ML-r²SCAN+rVV10 predicts that trigonal Li₂Ag₄Te₃ [No. 164] has an electron effective mass m* of 0.134 m0. ML-r²SCAN+rVV10 gives C12H16RuN6O2S2 [P-1] an electron effective mass m* of 6.7 m0. ML-r²SCAN+U predicts that hexagonal Ca₃Mn₃SnAs₄O₁₈ [No. 173] has an electron effective mass m* of 0.47 m0. ML-r²SCAN+rVV10 predicts that Nd2Pt2O7 [Fd-3m] has an electron effective mass m* of 1.00 m0. ML-r²SCAN+rVV10 predicts that triclinic B₁₆H₃₂In₂O₄ [No. 2] has an electron effective mass m* of 2.68 m0. ML-r²SCAN+rVV10 gives C12H14Bi2O [P-1] an electron effective mass m* of 2.43 m0. ML-DFT (r2SCAN) gives RbLa(NH2)4 [C2/c] an electron effective mass m* of 0.49 m0. ML-r²SCAN+rVV10 gives triclinic C₁₆K₁₈Br₂N₂O₁₀Pd [No. 2] an electron effective mass m* of 6.5 m0.